compound & symmetry & functional & result \\
\hline
AlZn2H4N5O4F12 & P-1, No. 2 & ML-r2SCAN & high-frequency dielectric constant ε∞ (r2SCAN) 2.27 \\
KAgO & I4/mmm, No. 139 & ML-r2SCAN & clamped-ion dielectric permittivity ε(∞) 3.56 \\
Zn3TeS2 & P1, No. 1 & ML-HSE06 & clamped-ion dielectric permittivity ε(∞) 6.04 \\
Li6BrCl5 & C2/m, No. 12 & ML-r2SCAN & high-frequency dielectric constant ε∞ (r2SCAN) 2.88 \\
Ag2BiAlSe4 & R3, No. 146 & ML-r2SCAN and r2SCAN+rVV10 & clamped-ion dielectric permittivity ε(∞) 8.6 \\
ZnIn2TiO6 & Pmmn, No. 59 & ML-r2SCAN and HSE06 & clamped-ion dielectric permittivity ε(∞) 4.34 \\
CsZn2AlPo4 & C222_1, No. 20 & ML-r2SCAN & high-frequency dielectric constant ε∞ (r2SCAN) 8.0 \\
In3GaO6 & Ia-3, No. 206 & ML-r2SCAN & high-frequency dielectric constant ε∞ (r2SCAN) 4.34 \\
AgBa2BiSe & P63/mmc & ML-r2SCAN & high-frequency dielectric constant ε∞ (r2SCAN) 9.8 \\
Sc3In3B6Te2O22 & R-3, No. 148 & ML-r2SCAN+U and HSE06 & clamped-ion dielectric permittivity ε(∞) 3.85 \\
BaMnTeO6 & P312 & ML-HSE06 & clamped-ion dielectric permittivity ε(∞) 3.76 \\
BaSrMnSe3 & P-1, No. 2 & ML-HSE06 & clamped-ion dielectric permittivity ε(∞) 5.09 \\